Machine-learning estimates, not calculations

crystal & space group & system & method & migration barrier [eV] \\
\hline
La2O3 & P-3m1 & Re migration by the vacancy mechanism, hexagonal, on La's site, paired with a vacancy of La, charge -3 & surrogate HSE06 & 2.1 \\
SiC & P63mc & N migration by the vacancy mechanism, 4H, on C's site, paired with a vacancy of C, charge +1 & ML-HSE06 & 4.28 \\